{"formula": "CaGaGe", "sg": "Imm2", "xc": "ML-r2SCAN", "reflectance (650 nm) [%]": 43.2}